crystal & symmetry & functional & plasma frequency [eV] \\
\hline
Fe$_2$RhB$_{10}$ & Pbam & ML-DFT-r2SCAN & 2.17 \\